Neural-network predictions (not first-principles results).

## triclinic KInNiRh₂O₅(2 1̄ 0) slab [P1̄, no. 2]
ML-r²SCAN results
ionisation energy: 3.4 eV

## monoclinic CaGa₂As₂(1 2 1) slab [P2₁/c, no. 14]
ML-r²SCAN+rVV10 results
ionisation energy: 4.3 eV

## rhombohedral Cd₅Se₄S(112̄0) slab [R3m, no. 160]
ML-r²SCAN results
ionisation energy: 6.0 eV

## K3Zr6Ni6Bi6SbAs2 [C2], (001) surface
ML-r²SCAN results
ionisation energy: 1.6 eV